# Learned estimates of DFT results for real and hypothetical materials (not first-principles results)

| Crystal | Symmetry | Theory | Result |
|---|---|---|---|
| SnAuSrF7 | I222 | ML-HSE06 hybrid DFT | ion-clamped dielectric constant 2.37 |
| SnBiLaO6 | P-31c | ML-r2SCAN meta-GGA | ion-clamped dielectric constant (r²SCAN) 4.23 |